Surrogate-model predictions for materials that may not exist:

Calculations on amorphous SiO2/HfO2 with a mixed-oxide dipole layer (75% Ga, 25% In) with ML-DFT-r2SCAN (remark: a learned potential made the glass; this method failed a lab check; the HfO2 is largely crystalline) yield a V_th shift of 0.047 V.